In<sub>0.25</sub>Ga<sub>0.75</sub>Sb/In<sub>0.125</sub>Al<sub>0.875</sub>As<sub>0.6875</sub>Sb<sub>0.3125</sub> grown on InP(001); ML-HSE06+SOC (remark: this method failed a lab check); hole barrier from the first layer into the second layer: 1.07 eV
Si<sub>0.78125</sub>Ge<sub>0.21875</sub>/Si<sub>0.875</sub>Ge<sub>0.0625</sub>Ti<sub>0.0625</sub> grown on Si<sub>0.25</sub>Ge<sub>0.75</sub>(001); ML-HSE06+SOC (remark: this method failed a lab check); hole barrier from the first layer into the second layer: 0.07 eV